Estimated by a model fitted to DFT

formula, space group, system, theory, remark, result
m-ZrO2, -, La_Zr-W_Zr pair, ML-predicted HSE06, -, binding energy in the neutral charge state 3.19 eV
monoclinic HfO2, -, complex of the N_i defect and a single B atom replacing Hf at nearest-neighbour separation, ML-HSE06, shallow levels aren't counted, transition level for -2/-4 relative to the VBM 3.98 eV
HfZrO4, Pc, "B at a site normally held by Zr next to substitutional Be on the Hf site, an ordered alloy", surrogate HSE06, shallow levels aren't counted, energy of the -1/-3 transition above the valence band top 1.74 eV
3C-SiC, -, S on the Si site paired with a Si vacancy [+2], ML-predicted r2SCAN, -, energy barrier for diffusion (excluding formation) 6.05 eV
cubic Y2O3, -, complex of interstitial Fe and interstitial O, ML-predicted HSE06, -, E_B (neutral) 3.48 eV
corundum (Al2O3), -, S on the O sublattice in the first coordination shell of Li occupying one Al site, ML-estimated HSE06, shallow levels aren't counted, transition level above valence band (+5/+4) 0.18 eV
TiN, Fm-3m, "vacancy-mediated Si_N (V_N partner), rock-salt", surrogate r2SCAN, -, energy barrier for diffusion (excluding formation) 3.93 eV
InGaZnO4, P2/m, "complex of substitutional Li on the Zn site and the Ti-on-In substitution at nearest-neighbour separation, an ordered alloy", ML-HSE06, -, binding energy (positive if they attract) (Li_Zn(-1) + Ti_In(+1) → Li_Zn–Ti_In(0)) 0.41 eV
molybdenite (MoS2), P63/mmc, single Na interstitial and the C interstitial on neighbouring sites, ML-estimated HSE06, -, stabilization energy of the pair in C_i(+1) + Na_i(+1) → C_i–Na_i(+2) -0.1 eV
cubic BN, -, "Sn on the B site paired with an extra, interstitial Mn atom", ML-HSE06, shallow levels aren't counted, ε(0/-1) − E_V 5.43 eV
hexagonal La2O3, -, Hf at a site normally held by La and substitutional Ba on the La site on neighbouring sites, surrogate HSE06, -, E_B (neutral) 4.67 eV
bixbyite In2O3, -, "complex of an aluminum atom occupying an indium site and an extra, interstitial carbon atom", ML-predicted HSE06, shallow levels aren't counted, distance of the +4/+2 level below the conduction band 0.77 eV
ZnTe, F-43m, single H interstitial and the Na interstitial side by side, estimated HSE06, shallow levels aren't counted, ε(+2/0) referenced to the valence band edge 0.71 eV
hexagonal GaN, -, N interstitial adjacent to substitutional Re on the Ga site, surrogate HSE06, -, stabilization energy of the pair in Re_Ga(0) + N_i(0) → Re_Ga–N_i(0) 2.03 eV
2H-AlN, -, substitutional Ga on the Al site with P on the Al sublattice as its nearest neighbour, surrogate HSE06, -, pair binding energy (Ga_Al(0) + P_Al(-2) → Ga_Al–P_Al(-2)) 0.17 eV
zinc-blende GaAs, F-43m, substitutional Zn on the Ga site immediately neighbouring substitutional F on the As site, surrogate HSE06, -, binding energy with pair and constituents neutral 1.52 eV
CuAu-type In0.5Ga0.5As, -, "defect pair of the chromium interstitial and the vanadium interstitial, ordered alloy structure", ML-estimated HSE06, shallow levels aren't counted, double donor level (+2/+1) above Ev 0.43 eV
tungstenite (WS2), P63/mmc, Nb occupying one W site directly beside one Nb atom in place of a host W atom, surrogate HSE06, -, binding energy (Fermi level at the valence band's top) -0.63 eV
diamond, -, first-neighbour pair formed by the As-on-C substitution and interstitial Li, estimated HSE06, -, "binding energy, neutral complex from neutral partners 3.31 eV"
wurtzite ZnO, -, one Hf atom in place of a host Zn atom directly beside substitutional Al on the Zn site, surrogate HSE06, -, binding energy in the neutral charge state -0.87 eV
β-Ga2O3, -, Si-on-O substitution in the first coordination shell of Cl at a site normally held by O, surrogate HSE06, -, binding energy (positive if they attract) (Cl_O(+1) + Si_O(+2) → Cl_O–Si_O(+3)) -0.31 eV
ZB InP, -, Ga_P substitution paired with a Co atom at an interstitial site, surrogate HSE06, -, binding energy (positive if they attract) (between neutral defects) 1.5 eV
CaF2, Fm-3m, 1NN complex of Si substituting for Ca with interstitial O, ML-estimated HSE06, -, neutral complex dissociation energy 7.21 eV
rutile SnO2, -, Na on the Sn site paired with Zn at a Sn site, surrogate HSE06, -, complex binding energy for total charge -4 -0.78 eV